Surrogate-model predictions for known or invented materials

ML-HSE06 hybrid DFT predicts that Cu2ZrF8 in C2/m has a predicted energy gap of 4.96 eV.